Learned estimates of DFT results for real and hypothetical materials (not simulated directly)

Formula & Theory & Valence band offset of NiSi3P4 with respect to YScO3 [eV] \\
\hline
I-42m NiSi3P4(102) on Pnma YScO3(100) & ML-r²SCAN+rVV10 with HSE06 band edges & 3.71 \\